Estimated by a model fitted to DFT

Within surrogate HSE, a vanadium interstitial defect neighboring a Cl interstitial defect in 4H-SiC is found to have a binding energy (positive if they attract) (between neutral defects) of 2.23 eV.
Substitutional In on the Hf site in the first coordination shell of an interstitial F atom in zircon-type HfSiO4 was studied in surrogate HSE06 (remark: shallow levels aren't counted), where its transition level for 0/-1 relative to the VBM equals 1.49 eV.
Br on N's site next to a vacancy of Ga in wurtzite GaN was studied in estimated HSE06 (remark: shallow levels aren't counted), where its E(+2/+1) − E_VBM equals 0.51 eV.
Al on Zn's site next to Ta on Zn's site in wurtzite ZnO [P63mc] was studied in estimated HSE06, where its binding energy of the +4 complex equals -1.29 eV.
Interstitial Na beside a F atom occupying an O site in alpha-quartz SiO2 was studied in ML-predicted HSE06 (remark: shallow levels aren't counted), where its transition level above valence band (0/-2) equals 7.59 eV.
The As_Si-Re_Si pair in zircon-type ZrSiO4 was studied in estimated HSE06, where its binding energy for E_F pinned at the valence band's top equals -0.88 eV.
Within surrogate HSE06, P on Si's site next to interstitial H in silicon (remark: shallow levels aren't counted) is found to have a charge transition level (+2/0) below the conduction band minimum of 1.06 eV.
A nearest-neighbor pair of Te at an O site and Cu on the Al site in theta-Al2O3 [C2/m] was studied in estimated HSE06 (remark: shallow levels aren't counted), where its 0/-1 thermodynamic level (from VBM) equals 2.77 eV.
A nearest-neighbor pair of a N atom at an interstitial site and La replacing a Hf atom in monoclinic HfO2 [P21/c] was studied in ML-estimated HSE06 (remark: shallow levels aren't counted), where its ε(0/-1) above the valence band maximum equals 2.84 eV.
Within estimated HSE06, a complex of a Ti atom occupying an In site and a Fe atom at an interstitial site in bixbyite In2O3 (remark: shallow levels aren't counted) is found to have a ε(+4/+3) referenced to the valence band edge of 0.44 eV.
P in place of one S atom beside a Ge atom occupying a Mo site in bulk 2H-MoS2 was studied in ML-HSE06, where its pair binding energy at total charge -3 equals -0.83 eV.
Within estimated HSE06, a complex of substitutional Hf on the Ce sublattice and a Co_i interstitial in ceria (CeO2) (remark: shallow levels aren't counted) is found to have a ε(+3/+2) − E_V of 1.56 eV.
The P_In-P_Zn pair in InGaZnO4 [P2/m] (an ordered alloy) was studied in estimated HSE06, where its pair binding energy for a Fermi level at the conduction band's bottom equals 0.56 eV.
Within ML-r2SCAN, interstitial O [-2] in SiGe [F-43m] (ordered zinc-blende) is found to have a migration enthalpy of 1.85 eV.
Within estimated r2SCAN, substitutional Ag on the La sublattice diffusing with a La vacancy [-4] in La2O3 (hexagonal) is found to have a rate-limiting migration barrier of 1.65 eV.
A nearest-neighbor pair of substitutional Lu on the Ti sublattice and Ca in place of one Ti atom in anatase TiO2 was studied in ML-HSE06, where its stabilization energy of the pair in Ca_Ti(0) + Lu_Ti(+1) → Ca_Ti–Lu_Ti(+1) equals 0.41 eV.